ML estimates for possibly hypothetical materials (not calculations):

When LaCo$_{3}$Zn$_{2}$ [P6/mmm] is calculated with ML-DFT (r2SCAN), the plasma energy is 3.4 eV.

We ran ML-DFT (r2SCAN) on TaMn$_{2}$In$_{13}$Ru$_{2}$ [P4/mmm] and found that its plasma energy is 2.9 eV.

We ran ML-DFT (r2SCAN) on MgHf$_{5}$S$_{6}$ [C2/m] and found that its plasma energy is 4.1 eV.

We ran ML-DFT (r2SCAN) on ZrIrCu [Cmcm] and found that its plasma energy is 4.2 eV.

When Ti$_{2}$WRe$_{2}$C$_{3}$ [Cmcm] is calculated with ML-DFT (r2SCAN), the plasma energy is 3.4 eV.

When HfFeZn$_{3}$ [P2$_{1}$/m] is calculated with ML-DFT (r2SCAN), the plasma energy is 2.8 eV.

When La$_{4}$Cu$_{3}$As [Pmm2] is calculated with ML-DFT (r2SCAN), the plasma energy is 2.5 eV.

We ran ML-DFT (r2SCAN) on Ru$_{6}$Rh$_{5}$Mg [Cmmm] and found that its plasma energy is 4.9 eV.